Note: every value here is a machine-learned estimate of the named method's result; none was calculated or measured. Some random noise has been added.

Note that the ML-estimated DFT-HSE06 binding energy E_b (neutral pair from neutral constituents, positive means attraction) for a C–N defect pair (C_i–N_i) in zinc-blende gallium antimonide (F-43m, #216) is about 2.70 eV.
Within the ML-estimated DFT-HSE06 approximation, the E$_{bind}$ for neutral defects (energy released on pairing) for $\mathrm{Mo_{i}}$–$\mathrm{Ti_{W}}$ in tungstenite (WS$_2$) (No. 194) takes the value 3.79 eV.
ML-estimated DFT-HSE06 E_bind (positive means attraction) for neutral defects for Ga on Zn's site next to Ni on Zn's site in zinc-blende ZnS (F-43m): 1.4 eV.
The ML-estimated DFT-HSE06 number for the pairing energy for neutral pair from neutral constituents (positive means attraction) of Li replacing Ga next to O replacing As in CuAu-I ordered In$_{0.5}$Ga$_{0.5}$As (chemically ordered alloy) is about 1.95 eV.
Checked the ML-estimated DFT-HSE06 neutral-state binding energy for substitutional Fe on the W site with Sb on the S sublattice as its nearest neighbour in 1L-WS2 and got 1.8 eV.
For a pair of adjacent defects in 1L-WSe2 comprising substitutional Ag on the W site and the Li adatom, we find the ML-estimated DFT-HSE06 neutral binding energy (referenced to the two isolated neutral defects, positive if pairing is favoured) to be about 2.0 eV.
Our ML-estimated DFT-HSE06 estimate of the binding energy (positive if they attract) (between neutral defects) for Pt on Ca's site next to interstitial Ru in CaF2 (Fm-3m) is about 3.2 eV.
In this work, the pairing energy (neutral pair from neutral constituents, energy cost of separating the pair) for a S–S defect pair (S_i–S_i) in 2H-MoS2 (#194) at the ML-estimated DFT-HSE06 level is about 0.4 eV.
With exchange and correlation described by ML-estimated DFT-HSE06, the binding energy (positive if they attract) (between neutral defects) for interstitial Al next to interstitial Ni in CaF2 (Fm-3m) is about -0.1 eV.
For interstitial S next to interstitial Ti in β-Ga2O3 (C2/m), the E_bind (neutral pair from neutral constituents, energy cost of separating the pair) at the ML-estimated DFT-HSE06 level of theory is about 3.3 eV.
In ML-estimated DFT-HSE06, the binding energy (positive if they attract) (between neutral defects) associated with the (Cu_i + V_As) complex in zinc blende AlAs is 2.1 eV.
The ML-estimated DFT-HSE06 number for the binding energy E_b (neutral pair from neutral constituents, energy released on pairing) of a complex of a sulfur-on-oxygen substitution and zirconium at an interstitial site (S_O–Zr_i) in wurtzite ZnO is about -0.62 eV.
Checked the ML-estimated DFT-HSE06 binding energy (positive if they attract) (between neutral defects) for the Fe–Ga complex (Fe_i–Ga_Be) in bromellite (beryllium oxide) and got 0.84 eV.
ML-estimated DFT-HSE06 complex binding energy for neutral pair from neutral constituents (> 0 is attractive) for the carbon–antimony complex (C_i–Sb_O) in A-lanthanum oxide: about 1.3 eV.
Turning to a pair made of Se incorporated on the O sublattice and a F interstitial in A-lanthanum(III) oxide, the ML-estimated DFT-HSE06 binding energy of the complex (energy cost of separating the pair) for neutral defects amounts to 0.3 eV.
At the ML-estimated DFT-HSE06 level, the binding energy (positive if they attract) (between neutral defects) for a complex of substitutional Fe on the Si site and a native O interstitial in ZrSiO4 (#141) is about 0.8 eV.
The ML-estimated DFT-HSE06 value of the Eb for neutral defects (energy released on pairing) for the W_i–Nb_Sr pair in tetragonal strontium titanium oxide is about 3.7 eV.
